Machine-learning estimates for possibly hypothetical materials (not calculations).

compound  theory  remark  mass per unit volume [g/cm^3]
amorphous B2O3-La2O3-Ta2O5 (molar ratio 73:17:10)  ML-r2SCAN+rVV10  a learned potential made the glass  3.9
amorphous In2O3-SnO2-Ga2O3-Al2O3 (molar ratio 39.3:36.1:15.6:9)  ML-r2SCAN+rVV10  a learned potential made the glass  6.2
amorphous Ge38Te36Se26  ML-r2SCAN+rVV10  a learned potential made the glass  5.0
amorphous GeO2-ZnO-HfO2-SnO2 (molar ratio 48:39:9:4)  ML-r2SCAN+rVV10  a learned potential made the glass  5.4